Estimates, from a fitted model

ML-estimated band gap [electron volts]:
SiTe1.2Se0.8: 1.7
TlSn₂BiS₇: 1.5
Cs₄I₁₆Te₃: 1.5
Cs₁.₈₈HgRb₀.₁₂Se₂: 2.8
V₂ZnBH₄NO₈: 2.9
Ba₁₁O₂₄Pt₂Te₃: 2.2
Cu₂.₅₅Ba₀.₄₅V₂O₈: 1.9
Rb2CaNb2S11: 2.0
Na0.21K0.79AsSe2: 1.9
Na₂Sr₅O₈: 4.0
zinc chromate (ZnCrO₄): 2.3
Cu₄GeP₄S₁₂: 2.2
Nd₀.₄La₀.₆MnAsO: 0.9
ZnW₀.₉Mo₀.₁O₄: 3.5
GaAs0.997B0.003: 1.4
CsCl₀.₈Br₀.₂: 7.6